# Properties predicted by machine learning for materials that may not exist (not first-principles results)

ML-r²SCAN run on monoclinic KRb₇MnTe₇Pb₄ in C2/c, (100) slab, from the bulk band edges finished: ionization potential (IP) = 3.2 eV
ML-HSE run on orthorhombic Hf₂(CN₂)N₂ in Immm, (231) slab, from the bulk band edges finished: ionization potential (IP) = 6.1 eV
ML-r²SCAN run on orthorhombic Ir₂S₃ in Pbcn, (100) slab, from the bulk band edges finished: ionization potential (IP) = 5.3 eV
ML-r²SCAN run on trigonal CaAg₂Te₂ in P3̄m1, (0001) slab, from the bulk band edges finished: ionization potential (IP) = 4.9 eV
ML-HSE run on cubic Ba₂CaTi₂F₁₄ in Fm3̄m, (311) slab, from the bulk band edges finished: ionization potential (IP) = 10.5 eV
ML-r²SCAN run on monoclinic Sc₂O₃ in C2/m, (010) slab, from the bulk band edges finished: ionization potential (IP) = 5.4 eV
ML-r²SCAN run on triclinic CaTi₆O₁₃ in P1̄, (100) slab, from the bulk band edges finished: ionization potential (IP) = 7.4 eV
ML-HSE run on monoclinic PdSe₂O₅ in C2/c, (110) slab, from the bulk band edges finished: ionization potential (IP) = 6.2 eV
ML-r²SCAN run on triclinic Ca₃Pb₄O₉ in P1̄, (001) slab, from the bulk band edges finished: ionization potential (IP) = 5.1 eV
ML-HSE run on YWO4 in P2/c, (110) surface, from the bulk band edges finished: ionization potential (IP) = 4.6 eV
ML-HSE run on orthorhombic Rb₂WS₄ in Pnma, (100) slab, from the bulk band edges finished: ionization potential (IP) = 5.6 eV
ML-r2SCAN+rVV10 run on BaO in Pbcm, (201) surface, from the bulk band edges finished: ionization potential (IP) = 3.2 eV
ML-r2SCAN+U run on triclinic V₂Mo₂O₁₁ in P1̄, (131) slab, from the bulk band edges finished: ionization potential (IP) = 8.2 eV
ML-HSE run on orthorhombic Li₂InSiS₄ in Pmn2₁, (110) slab, from the bulk band edges finished: ionization potential (IP) = 5.6 eV
ML-r2SCAN+U run on monoclinic Na₅AgO₄ in C2/m, (100) slab, from the bulk band edges finished: ionization potential (IP) = 3.2 eV
ML-r²SCAN run on monoclinic Ca₂VN₃ in C2/c, (101̄) slab, from the bulk band edges finished: ionization potential (IP) = 3.1 eV